{"formula": "Ca2Ni3AlGe4", "sg": "Pmma", "xc": "ML-DFT-PBEsol", "K0 [GPa]": 97}
{"formula": "Rb3CdO2(NO3)", "sg": "C2/c", "xc": "ML-DFT (r2SCAN)", "ΔHf [eV atom⁻¹]": -1.14}